| Compound | Space group | Case | Theory | Remark | Result |
|---|---|---|---|---|---|
| I-42d ZnGeP2(110) on Fm-3m TaN(100) | - | - | ML-r2SCAN+rVV10 | this method failed a lab check | work of separation 1.6 J m⁻² |
| cubic ThRh<sub>3</sub>C(211) surface | #221 | - | ML-r2SCAN+rVV10 | - | work function φ 3.7 eV |
| orthorhombic ZrMnPo<sub>3</sub> | #63 | - | ML-r2SCAN+rVV10 | - | B<sub>0</sub> 45 GPa |
| MgO(100) grown on RbErS<sub>2</sub>(0001) | - | - | ML-r2SCAN+rVV10 | this method failed a lab check | work of separation 0.1 J m⁻² |
| tetragonal Sr<sub>2</sub>CdTeO<sub>6</sub> | #87 | H in an interstitial position | ML-r2SCAN with HSE06 band edges | further charges may be stable | (+/0) charge transition level above the VBM 3.2 eV |
| hexagonal WB<sub>2</sub>P<sub>4</sub> | #194 | - | ML-hybrid DFT (HSE06) | - | enthalpy of formation -0.3 eV/atom |
| Y0.5Bi0.5Sc0.75Lu0.25O3/YIn0.75Lu0.25O3 on Ba0.5Pb0.5Hf0.25Sn0.75O3(001) | - | - | an ML model of a dielectric-dependent hybrid + SOC | this method failed a lab check | conduction band step from Y<sub>0.5</sub>Bi<sub>0.5</sub>Sc<sub>0.75</sub>Lu<sub>0.25</sub>O<sub>3</sub> to YIn<sub>0.75</sub>Lu<sub>0.25</sub>O<sub>3</sub> 0.3 eV |
| a-Nb<sub>0.66</sub>Ge<sub>0.22</sub>Ga<sub>0.12</sub>O<sub>2.27</sub> | - | - | ML-r2SCAN with HSE06's shift | a learned potential made the glass; this method failed a lab check | predicted Tauc gap 4.3 eV |
| tetragonal Au<sub>4</sub>Ru<sub>3</sub>Ga | #123 | - | ML-DFT (r2SCAN) | - | shear modulus 44 GPa |
| FeAl(BO3)2 | R-3 | (10-10) surface | ML-DFT (r2SCAN) | - | surface formation energy 1.2 J m⁻² |
| hexagonal TeS | #176 | neutral vacant S site, S-rich growth conditions | ML-r2SCAN+D4 | - | defect formation energy 0.6 eV |
| a-Si-C-H-N (19 at.% C, 14 at.% H and 12 at.% N, balance Si, 2.369 g/cc) | - | - | ML-DFT (r2SCAN) | a learned potential made the glass | static dielectric constant ε<sub>0</sub> 12 |
| triclinic Ba<sub>3</sub>Sr<sub>3</sub>Sm<sub>2</sub>Al<sub>2</sub>O<sub>12</sub> | #1 | - | ML-r2SCAN and r2SCAN+rVV10 | - | high-frequency dielectric constant 3.7 |
| monoclinic C<sub>3</sub>H<sub>5</sub>N<sub>4</sub>NaO<sub>6</sub> | #8 | - | ML-DFT (r2SCAN) | - | enthalpy of formation -0.5 eV/atom |
| triclinic nickel(II) hexafluoroantimonate | #2 | - | ML-r2SCAN and r2SCAN+rVV10 | - | low-frequency dielectric constant 4.5 |
| 1L PdSe<sub>2</sub> on a Cu(100) electrode | - | - | ML-r2SCAN+rVV10 | - | ideal work of separation (unrelaxed) 2.0 J m⁻² |